A fitted model's guesses for real and hypothetical materials (not calculations).

ML-r2SCAN+rVV10 run on monolayer Bi2Te3 on Cd(0001) finished: unrelaxed work of adhesion = 0.5 J/m²
ML-r2SCAN+rVV10 run on GeS monolayer contacted by IrTe₂ finished: unrelaxed work of adhesion = 0.3 J/m²
ML-r2SCAN+rVV10 run on HfSe₂ monolayer contacted by Pt(110) finished: unrelaxed work of adhesion = 1.5 J/m²
ML-r2SCAN+rVV10 run on monolayer PtS2 on Ir(111) finished: unrelaxed work of adhesion = 1.8 J/m²
ML-r2SCAN+rVV10 run on monolayer GeS on Cr(110) finished: unrelaxed work of adhesion = 4.6 J/m²
ML-r2SCAN+rVV10 run on SnSe monolayer contacted by PdBi₂ finished: unrelaxed work of adhesion = 0.5 J/m²
ML-r2SCAN+rVV10 run on ZrSe₃ monolayer contacted by Pb(111) finished: unrelaxed work of adhesion = 0.7 J/m²
ML-r2SCAN+rVV10 run on monolayer PdS2 on graphite finished: unrelaxed work of adhesion = 0.3 J/m²
ML-r2SCAN+rVV10 run on monolayer MoS2 on Re(10-10) finished: unrelaxed work of adhesion = 1.9 J/m²
ML-r2SCAN+rVV10 run on antimonene monolayer contacted by Ni(100) finished: unrelaxed work of adhesion = 2.0 J/m²
ML-r2SCAN+rVV10 run on monolayer PtTe2 on In(101) finished: unrelaxed work of adhesion = 0.6 J/m²
ML-r2SCAN+rVV10 run on MoSi₂N₄ monolayer contacted by Pt(111) finished: unrelaxed work of adhesion = 0.5 J/m²
ML-r2SCAN+rVV10 run on SnO monolayer contacted by Mg(101̄0) finished: unrelaxed work of adhesion = 0.4 J/m²
ML-r2SCAN+rVV10 run on PtTe₂ monolayer contacted by ZrTe₂ finished: unrelaxed work of adhesion = 0.3 J/m²
ML-r2SCAN+rVV10 run on GaTe monolayer contacted by 1T-TaSe₂ finished: unrelaxed work of adhesion = 0.3 J/m²
ML-r2SCAN+rVV10 run on MoSi₂N₄ monolayer contacted by graphite finished: unrelaxed work of adhesion = 0.3 J/m²